Output of a DFT surrogate for possibly hypothetical materials:

Within ML-HSE06, tetragonal Ni6InTe2 in #119 is found to have a predicted band gap Eg of 0.00 eV.
trigonal LaAlTeO6 in #163 was studied in ML-GW (G₀W₀@r2SCAN), where its predicted band gap Eg equals 6.59 eV.
tetragonal Rb2CrCl5 in #123 was studied in ML-HSE06, where its predicted band gap Eg equals 3.15 eV.
monoclinic SO3 in #14 was studied in ML-HSE06, where its predicted band gap Eg equals 7.34 eV.
Within ML-HSE06, triclinic Ca2YMoO6 in #2 is found to have a predicted band gap Eg of 1.52 eV.
Within ML-DD-RSH-CAM with spin-orbit coupling, tetragonal Mg2V3Zn6Bi3S18O2 in #76 is found to have a predicted band gap Eg of 2.06 eV.
monoclinic SrY2F8 in #9 was studied in ML-HSE06, where its predicted band gap Eg equals 9.60 eV.
Within ML-HSE06, tetragonal LiGa4GeSb3 in #111 is found to have a predicted band gap Eg of 0.36 eV.
tetragonal SrPdSnSe4 in #140 was studied in ML-GW (G₀W₀@r2SCAN), where its predicted band gap Eg equals 1.88 eV.
orthorhombic Ca2CoSn3HgS10 in #36 was studied in ML-DD-RSH-CAM with spin-orbit coupling, where its predicted band gap Eg equals 2.35 eV.
orthorhombic NaHf3O2 in #72 was studied in ML-HSE06, where its predicted band gap Eg equals 0.00 eV.
Na2KAlAs2 in Ibam was studied in ML-HSE06, where its predicted band gap Eg equals 1.77 eV.
Within ML-HSE06, Hf3Zr21TeSe7 in P42/n is found to have a predicted band gap Eg of 0.00 eV.
cubic LiHfIrGe in #216 was studied in ML-HSE06, where its predicted band gap Eg equals 2.04 eV.
triclinic LaSc3Nb4(PO4)8(SO4)4 in #1 was studied in an ML model of an optimally tuned hybrid with spin-orbit coupling, where its predicted band gap Eg equals 5.82 eV.
Within ML-HSE06, trigonal Sm2O2Se in #164 (remark: 4f levels left out) is found to have a predicted band gap Eg of 3.11 eV.
Within ML-HSE06, tetragonal ScCoMgP2 in #119 is found to have a predicted band gap Eg of 0.00 eV.
hexagonal SnW17S36 in #187 was studied in ML-HSE06, where its predicted band gap Eg equals 0.00 eV.
Within an ML model of an optimally tuned hybrid with spin-orbit coupling, rhombohedral CuBiO2 in #166 is found to have a predicted band gap Eg of 1.80 eV.
PbMn2O8 in P-3m1 was studied in ML-HSE06, where its predicted band gap Eg equals 2.24 eV.
cubic Cs2FrAlH6 in #225 was studied in ML-HSE06, where its predicted band gap Eg equals 3.42 eV.
cubic Hf(CO3)2 in #205 was studied in ML-HSE06, where its predicted band gap Eg equals 6.18 eV.
cubic B2S3 in #199 was studied in ML-GW (G₀W₀@HSE06), where its predicted band gap Eg equals 5.10 eV.
Within ML-HSE06, K2CrCl4 in I4/mmm is found to have a predicted band gap Eg of 0.08 eV.